ML estimates for known or invented materials (not first-principles results).

P-3m1 CaCd2As2(0001) with an I4/mmm SnF4(001) overlayer by ML-r2SCAN+rVV10 with HSE06 band edges => valence band offset of SnF4 with respect to CaCd2As2 -5.46 eV
Fmmm Rb2P3(111) on R-3m MgAl2Se4(0001) by ML-r2SCAN+rVV10 with HSE06 band edges => valence band offset of Rb2P3 with respect to MgAl2Se4 1.84 eV
Fd-3m CoAl2O4(110) with a C2/c Y2MoO6(010) overlayer by ML-r2SCAN+rVV10 with HSE06 band edges => valence band offset of Y2MoO6 with respect to CoAl2O4 -1.11 eV
Pna21 CdP2(110) with a Pm-3m KMgF3(100) overlayer, fit 3 by ML-r2SCAN+rVV10 with HSE06 band edges => valence band offset of KMgF3 with respect to CdP2 -4.89 eV
Fm-3m Ba2MgWO6(111) with a P-3m1 MgBr2(0001) overlayer by ML-r2SCAN+rVV10 with HSE06 band edges => valence band offset of MgBr2 with respect to Ba2MgWO6 -2.93 eV
R-3c LaAlO3(01-12) with a P42/mnm MgF2(101) overlayer by ML-r2SCAN+rVV10 with HSE06 band edges => valence band offset of MgF2 with respect to LaAlO3 -3.83 eV
P-3m1 HfS2(0001) with a P4/nmm WO3(001) overlayer by ML-r2SCAN+rVV10 with HSE06 band edges => valence band offset of WO3 with respect to HfS2 -1.75 eV
Fm-3m LiF(100) with a Fm-3m PbS(100) overlayer by ML-r2SCAN+rVV10 with HSE06 band edges => valence band offset of PbS with respect to LiF 5.15 eV
Fm-3m HfO2(110) with a P63mc BeO(10-10) overlayer by ML-r2SCAN+rVV10 with HSE06 band edges => valence band offset of BeO with respect to HfO2 -0.81 eV
Pnma BaCeO3(010) on Cmc21 Si2N2O(100) by ML-r2SCAN+rVV10 with HSE06 band edges => valence band offset of BaCeO3 with respect to Si2N2O 1.80 eV
P63mc CdS(10-10) with a Pna21 LiB3O5(100) overlayer by ML-r2SCAN+rVV10 with HSE06 band edges => valence band offset of LiB3O5 with respect to CdS -3.13 eV
P3221 SiO2(01-11) with a R-3m Sb2Te3(0001) overlayer by ML-r2SCAN+rVV10 with HSE06 band edges => valence band offset of Sb2Te3 with respect to SiO2 4.14 eV
C2/c Lu2SiO5(20-1) with a P-4m2 InGaSb2(100) [zincblende (110)] overlayer by ML-r2SCAN+rVV10 with HSE06 band edges => valence band offset of InGaSb2 with respect to Lu2SiO5 3.76 eV
P42/nmc ZrO2(001) with a P4/nmm PrSF(001) overlayer by ML-r2SCAN+rVV10 with HSE06 band edges (remark: 4f levels left out) => valence band offset of PrSF with respect to ZrO2 2.05 eV
P42/ncm AuI(001) with a C2/m Lu2Si2O7(110) overlayer by ML-r2SCAN+rVV10 with HSE06 band edges => valence band offset of Lu2Si2O7 with respect to AuI -2.62 eV
Cmce Sb(010) with a Fm-3m YN(100) overlayer by ML-r2SCAN+rVV10 with HSE06 band edges => valence band offset of YN with respect to Sb -0.52 eV
Fm-3m Xe(111) with a P-4m2 AlInAs2(112) [zincblende (110)] overlayer by ML-r2SCAN+rVV10 with HSE06 band edges => valence band offset of AlInAs2 with respect to Xe 2.91 eV
Fd-3m Si(110) with a Fm-3m NaCl(100) overlayer, fit 2 by ML-r2SCAN+rVV10 with HSE06 band edges => valence band offset of NaCl with respect to Si -3.34 eV
Fd-3m Mg2GeO4(110) with a P63/mmc MoS2(0001) overlayer by ML-r2SCAN+rVV10 with HSE06 band edges => valence band offset of MoS2 with respect to Mg2GeO4 2.72 eV
P-4m2 InGaP2(112) [zincblende (110)] with a P42/mnm SnO2(100) overlayer by ML-r2SCAN+rVV10 with HSE06 band edges => valence band offset of SnO2 with respect to InGaP2 -2.79 eV
Pbcm TlF(100) with a P-4m2 CdZnTe2(100) [zincblende (110)] overlayer by ML-r2SCAN+rVV10 with HSE06 band edges => valence band offset of CdZnTe2 with respect to TlF 0.96 eV
I4/mmm La2O2Te(103) with a P3121 BiPO4(10-10) overlayer by ML-r2SCAN+rVV10 with HSE06 band edges => valence band offset of BiPO4 with respect to La2O2Te -3.19 eV
R-3 ZnPdF6(01-12) with a P63mc GaN(10-10) overlayer by ML-r2SCAN+rVV10 with HSE06 band edges => valence band offset of GaN with respect to ZnPdF6 2.18 eV
I41/a BaAu2O4(112) with an I-42d ZnGeAs2(101) overlayer by ML-r2SCAN+rVV10 with HSE06 band edges => valence band offset of ZnGeAs2 with respect to BaAu2O4 1.57 eV
Ia-3 Sc2O3(110) with a Pnna GeAsSe(001) overlayer, fit 2 by ML-r2SCAN+rVV10 with HSE06 band edges => valence band offset of GeAsSe with respect to Sc2O3 0.60 eV
P4mm BaTiO3(110) with a Pnma Bi2S3(100) overlayer, fit 2 by ML-r2SCAN+rVV10 with HSE06 band edges => valence band offset of Bi2S3 with respect to BaTiO3 1.12 eV
Pnma MoO3(100) with a Pbam PbZrO3(011) overlayer by ML-r2SCAN+rVV10 with HSE06 band edges => valence band offset of PbZrO3 with respect to MoO3 2.43 eV
C2/c Bi2Ti4O11(201) with a R-3m KYS2(0001) overlayer by ML-r2SCAN+rVV10 with HSE06 band edges => valence band offset of KYS2 with respect to Bi2Ti4O11 2.55 eV
Cmcm Sr2Ta2O7(010) on I-42m Cu2ZnGeSe4(001) by ML-r2SCAN+rVV10 with HSE06 band edges => valence band offset of Sr2Ta2O7 with respect to Cu2ZnGeSe4 -2.83 eV
P4/nmm Bi2OS2(001) with a Pm-3m Ca3SnO(110) overlayer, fit 2 by ML-r2SCAN+rVV10 with HSE06 band edges => valence band offset of Ca3SnO with respect to Bi2OS2 1.85 eV
I-42d AgAlS2(101) with a Fm-3m BaS(100) overlayer by ML-r2SCAN+rVV10 with HSE06 band edges => valence band offset of BaS with respect to AgAlS2 0.08 eV
Pm-3m BaSnO3(110) with a Pnma SrZnO2(001) overlayer, fit 4 by ML-r2SCAN+rVV10 with HSE06 band edges => valence band offset of SrZnO2 with respect to BaSnO3 0.82 eV